Within ML-r2SCAN+rVV10 with HSE06 band edges, P6/mmm NbAu2(11-20) on P21/c SrBiO3(010) (remark: this method failed a lab check) is found to have an n-type barrier height of 0.13 eV.